# Predictions of a model fitted to DFT

- YVO4 (space group C2/m, monoclinic), at a temperature of 300 K: ML-r2SCAN meta-GGA heat capacity weighted anharmonic linewidth percent of frequency 3.8
- Tb3Si2O8Cl (space group C2/c, monoclinic), at a temperature of 300 K: ML-r2SCAN meta-GGA heat capacity weighted anharmonic linewidth percent of frequency 2.6
- Sr2VN3 (space group Cmc21), at 300 K: ML-r2SCAN meta-GGA heat capacity weighted anharmonic linewidth percent of frequency 2.1
- LaO(NO3) (space group Pcca, orthorhombic), at a temperature of 300 K: ML-r²SCAN+rVV10 heat capacity weighted anharmonic linewidth percent of frequency 5.0
- BaMn(BO3)2 (space group R-3, rhombohedral), at a temperature of 300 K: ML-r²SCAN+U heat capacity weighted anharmonic linewidth percent of frequency 1.6
- LaTaSbMoO8 (space group P-1, triclinic), at a temperature of 300 K: ML-r2SCAN meta-GGA heat capacity weighted anharmonic linewidth percent of frequency 2.7
- SnGe3Se4 (space group Pmn21, orthorhombic), at a temperature of 300 K: ML-r²SCAN+rVV10 heat capacity weighted anharmonic linewidth percent of frequency 2.0
- Sr2NiWO6 (space group Cmc21, orthorhombic), at a temperature of 300 K: ML-r²SCAN+U heat capacity weighted anharmonic linewidth percent of frequency 3.4
- CuCrO4 (space group Cmcm, orthorhombic), at a temperature of 300 K: ML-r²SCAN+U heat capacity weighted anharmonic linewidth percent of frequency 2.1
- Cs7NbIn3As5 (space group P-1, triclinic), at a temperature of 300 K: ML-r²SCAN+rVV10 heat capacity weighted anharmonic linewidth percent of frequency 4.7
- CaNiC2O6 (space group C2/c, monoclinic), at a temperature of 300 K: ML-r²SCAN+U heat capacity weighted anharmonic linewidth percent of frequency 2.1
- Ca2Au2CeSe5 (space group C2/m, monoclinic), at a temperature of 300 K: ML-r2SCAN meta-GGA heat capacity weighted anharmonic linewidth percent of frequency 5.3
- Ni2CrTaO6 (space group R3, rhombohedral), at a temperature of 300 K: ML-r²SCAN+U heat capacity weighted anharmonic linewidth percent of frequency 1.4
- LiIn2PS2 (space group I-4m2, tetragonal), at a temperature of 300 K: ML-r²SCAN+rVV10 heat capacity weighted anharmonic linewidth percent of frequency 0.9
- GaCrSe3 (space group Cmc21, orthorhombic), at a temperature of 300 K: ML-r²SCAN+rVV10 heat capacity weighted anharmonic linewidth percent of frequency 0.6
- LiGaCoAgS4 (space group Cc, monoclinic), at a temperature of 300 K: ML-r2SCAN meta-GGA heat capacity weighted anharmonic linewidth percent of frequency 2.6
- WCoTaO6 (space group P42nm, tetragonal), at a temperature of 300 K: ML-r²SCAN+U heat capacity weighted anharmonic linewidth percent of frequency 2.6
- Sc2(CN2)3 (space group R-3c, rhombohedral), at a temperature of 300 K: ML-r2SCAN meta-GGA heat capacity weighted anharmonic linewidth percent of frequency 2.5
- Sn2GeS6 (space group P-31m, trigonal), at a temperature of 300 K: ML-r²SCAN+rVV10 heat capacity weighted anharmonic linewidth percent of frequency 2.3
- TbAgGe (space group F-43m), at 300 K: ML-r2SCAN meta-GGA heat capacity weighted anharmonic linewidth percent of frequency 1.7
- Mg2Bi2Se5 (space group P-3m1, trigonal), at a temperature of 300 K: ML-r²SCAN+rVV10 heat capacity weighted anharmonic linewidth percent of frequency 3.8
- Na16Ag8AsP7 (space group Cmcm, orthorhombic), at a temperature of 300 K: ML-r²SCAN+rVV10 heat capacity weighted anharmonic linewidth percent of frequency 4.6
- SrAg2SnS4 (space group I222, orthorhombic), at a temperature of 300 K: ML-r2SCAN meta-GGA heat capacity weighted anharmonic linewidth percent of frequency 7.3
- CsHoZnS3 (space group Cmcm, orthorhombic), at a temperature of 300 K: ML-r²SCAN+rVV10 heat capacity weighted anharmonic linewidth percent of frequency 1.8